AlAsSb (25% Sb)/InP heterojunction, coherently strained to (001)-oriented InP | ML-HSE06+SOC (remark: this method failed a lab check) | CBO (InP − AlAs0.75Sb0.25): -0.4 eV
BaFe2(SO3)4 (P2/c) | ML-HSE06 | high-frequency dielectric constant: 3.3
TlMg/amorphous ZrO2 interface | ML-r²SCAN (remark: a learned potential made the glass) | unrelaxed work of adhesion: 1.6 J/m^2
Zn2GeSe4 (I-42m), neutral Se vacancy, Se-rich | ML-HSE06 | ΔEf: 2.2 eV
amorphous silicon calcium aluminum oxynitride (Ca/(Si+Ca+Al) = 0.2, Al/(Si+Ca+Al) = 0.02, N/(N+O) = 0.44) | ML-r2SCAN with HSE06's shift (remark: a learned potential made the glass; this method failed a lab check) | estimated optical gap E_opt from Tauc extrapolation: 5.2 eV
ScSnAs (Pnma), (001)-oriented surface | ML-r²SCAN | work function Φ: 4.4 eV
ZrRu (110) (Pm-3m)/Cu (111) (Fm-3m) stack | ML-r2SCAN+rVV10 (remark: this method failed a lab check) | work of separation W_sep: 3.8 J/m^2
GdTaO3 (Ima2), O vacancy | ML-DD-RSH-CAM (remark: further charges may be stable) | (1+/0) defect level above the top of the valence band: 0.6 eV
TeO2 (C2/c), P dopant on a Te site | ML-r2SCAN+rVV10 with HSE06 band edges (remark: further charges may be stable) | (0/1−) defect level above the top of the valence band: 1.2 eV
Cs2KPuBr6 (Fm-3m) | ML-r2SCAN+rVV10 | average electron effective mass: 21 mₑ
ScTaPd4Ga2 (P-6m2) | ML-r²SCAN | elastic shear modulus: 52 GPa
MgNiP2O7 (P21/c) | ML-r2SCAN+U | elastic shear modulus: 63 GPa
Fe2Al4Si5O18 (Cccm), (101) surface | ML-r²SCAN | DFT-r2SCAN adsorption energy of atomic hydrogen: -0.4 eV
AlSb/AlSb heterojunction, coherently strained to (001)-oriented In0.875Al0.125As | ML-HSE06+SOC (remark: this method failed a lab check) | CBO (second layer − the first layer): 0.0 eV
AlOF (Pnma) | ML-r²SCAN (remark: without LO-TO splitting) | highest phonon wavenumber at q = 0 (without LO–TO splitting): 918 cm-1
TiSi2 (111) (C49 structure)–TiN (001) interface | ML-r2SCAN+rVV10 (remark: this method failed a lab check) | work of separation W_sep: 1.5 J/m^2